Output of a DFT surrogate for possibly hypothetical materials.

## MgAlFeO₄ in Pm, #6
ML-HSE06 results
electronic permittivity: 3.7